# ML estimates for possibly hypothetical materials (not simulated directly)

ML-DD-r2SCANH run on sodium chromium diphosphate (NaCrP2O7) [C2] finished: estimated bandgap energy = 6.6 eV
ML-r2SCAN run on SnO2-ZnO-ZrO2 glass (14 mol% ZnO and 13 mol% ZrO2, balance SnO2) (remark: a learned potential made the glass) finished: static relative permittivity = 16
ML-r2SCAN run on B2 Na2 S5 [Pnma], (001) slab finished: VBM depth below vacuum = 5.6 eV
ML-r2SCAN run on Gd6SO12 [R-3], Gd and S on each other's sites, charge: 0 finished: formation energy of a close antisite pair = 2.7 eV
ML-HSE06 + spin-orbit coupling run on In0.125Ga0.875Sb/Al0.125Ga0.875Sb on InAs(110) (remark: this method failed a lab check) finished: hole barrier from In0.125Ga0.875Sb into Al0.125Ga0.875Sb = 0.1 eV
ML-r2SCAN with HSE06 band edges run on ScF3 [Pm-3m], Co on Sc's site (remark: further charges may be stable) finished: acceptor ionization energy (0/-) = 4.6 eV
ML-r2SCAN run on SiO2-Al2O3-GeO2-CaO glass (20 mol% GeO2, 16.7 mol% CaO and 11.1 mol% Al2O3, balance SiO2) (remark: a learned potential made the glass) finished: static relative permittivity = 6.3
ML-r2SCAN run on La1 Li3 N2 [P-3m1], (10-11) slab finished: E_surf = 0.7 J m⁻²
ML-r2SCAN with hybrid band edges run on amorphous Lu0.7Al0.3O0.91N0.39/Ge interface (remark: a learned potential made the glass; this method failed a lab check) finished: electron barrier from Ge into Lu0.7Al0.3O0.91N0.39 = 2.2 eV
ML-r2SCAN run on crystalline CaC/amorphous ZrO2, interfacial oxygen 4.5 nm⁻² (remark: a learned potential made the glass) finished: unrelaxed W_sep = 3.4 J m⁻²
ML-r2SCAN with HSE06 band edges run on CdZnTe2 (001)/RhTe interface (remark: this method failed a lab check) finished: n-type SBH = 1.0 eV
ML-r2SCAN run on Ge (001)/Ru2Si interface finished: interfacial energy = 0.8 J m⁻²
ML-r2SCAN+rVV10 run on Ta2O5-SiO2 glass (26.1 mol% SiO2, balance Ta2O5) (remark: a learned potential made the glass) finished: Young's modulus = 87 GPa
ML-r2SCAN+U+rVV10 run on Cs3NiO3 [P21/c] finished: bulk elastic modulus = 30 GPa
ML-HSE06 run on Ga1 La1 Mg2 O5 [P-1] finished: estimated bandgap energy = 4.9 eV
ML-r2SCAN run on SiO2-BaO-Sc2O3 glass (41.1 mol% BaO and 5.3 mol% Sc2O3, balance SiO2) (remark: a learned potential made the glass) finished: static relative permittivity = 10
ML-r2SCAN+U run on CoCrB2O6 [C2/c], at 300 K finished: phonon thermal conductivity of the isotopically pure crystal = 46 W/(m·K)
ML-r2SCAN run on SrO-doped SiO2 glass (3 mol% SrO) (remark: a learned potential made the glass) finished: formation energy = -2.9 eV per atom
ML-r2SCAN run on ZnO2 [Pnnm], (101) surface finished: VBM depth below vacuum = 5.3 eV
ML-r2SCAN run on La1 Mg1 Pd4 Sb2 [R-3m] finished: bulk elastic modulus = 100 GPa
ML-r2SCAN+rVV10 run on Te72S20Si8 glass (remark: a learned potential made the glass) finished: formation energy = 0.0 eV per atom
ML-r2SCAN+U and HSE06 run on Ba2 Mo1 Nd1 O6 [P-1] finished: high-frequency dielectric constant = 4.7
ML-HSE06 run on TiRu2O6 [P42/mnm], neutral O vacancy, O-rich finished: defect formation energy = 3.7 eV
ML-r2SCAN+rVV10 run on Cd1 Se1 Te1 Zn1 [I2_12_12_1] finished: estimated bandgap energy = 1.2 eV
ML-r2SCAN run on Ba7 Bi2 C8 Ni1 [P6_3/m] finished: average linear thermal expansion coefficient at 300 K = 12 ×10⁻⁶ K⁻¹
ML-r2SCAN run on amorphous Al61B31Si8 oxide (remark: a learned potential made the glass) finished: static relative permittivity = 6.5
ML-r2SCAN+U run on As7 O40 P1 V8 [P-4n2] finished: bulk elastic modulus = 61 GPa
ML-r2SCAN with HSE06 band edges run on ZnO (0001)/PdSn3 interface (remark: this method failed a lab check) finished: n-type SBH = -0.1 eV
ML-r2SCAN+rVV10 run on TiO2-doped In2O3 glass (19.8 mol% TiO2) (remark: a learned potential made the glass) finished: formation energy = -2.0 eV per atom
ML-HSE06 run on Ba1 N2 O2 Si2 [Pbcn], C_N center (remark: further charges may be stable) finished: acceptor ionization energy (0/-) = 2.2 eV
ML-HSE06 run on Be1 Dy7 I12 [R-3] (remark: 4f levels left out) finished: estimated bandgap energy = 0.5 eV
ML-r2SCAN run on strontium sulphate (SrSO4) [P6_422] finished: high-frequency dielectric constant = 2.3